These calculated values have been blurred a little, so none is exact

ZnGaInO4 (P2/m), N_O–Si_Ga, ordered alloy
functional: approximate HSE
pairing energy for neutral defects (isolated defects minus complex): 1.55 eV

beta-Si3N4 (P63/m), Ge on Si's site next to Mg on Si's site
functional: approximate HSE
remark: Ge_Si–Mg_Si(-2) is lower with its parts further apart; Ge_Si–Mg_Si(-4) has rearranged away from the named sites; some electrons of Ge_Si–Mg_Si(-4) may be the host's own; Ge_Si–Mg_Si(-4) may not be converged
E(4−/2−) - E_VBM: 5.78 eV

wurtzite ZnO (P6_3mc), Al_Zn–V_O
functional: approximate HSE
pairing energy for E_F at the CBM (isolated defects minus complex): -0.98 eV

zircon-type HfSiO4, P_Si–V_O
functional: approximate HSE
pairing energy for neutral defects (isolated defects minus complex): 2.29 eV

baddeleyite (ZrO2), F_O–Ti_Zr
functional: approximate HSE
pairing energy for (F_O–Ti_Zr)^• formed from F_O^• + Ti_Zr^× (isolated defects minus complex): 0 eV

zircon-type ZrSiO4, Ni diffusing interstitially, q = +2, unpaired electrons: 2
functional: approximate r²SCAN
E_m along [0 0 1]: 0.76 eV

Si-I, Zn_Si–V_Si
functional: approximate HSE
pairing energy for (Zn_Si–V_Si)′ formed from Zn_Si′ + V_Si^× (isolated defects minus complex): 2.5 eV

wurtzite AlN (P6_3mc), S_N–N_i
functional: approximate HSE
remark: the host may rearrange around S_N–N_i(+2)
E(+/2+) - E_VBM: 1.81 eV

c-In2O3, Mo_In–O_i
functional: approximate HSE
E(+/3+) - E_VBM: 1.4 eV

fcc Ni, Ni-vacancy-assisted migration of Ni-site Ti
functional: approximate r²SCAN
migration barrier in all three dimensions: 1.03 eV

h-BN (P6_3/mmc), C_B–O_N
functional: approximate HSE
E(2−/−) - E_VBM: 5.51 eV

alpha-quartz SiO2 (P3_221), C_Si–O_i
functional: approximate HSE
pairing energy for (C_Si–O_i)^• formed from C_Si^× + O_i^• (isolated defects minus complex): 1.52 eV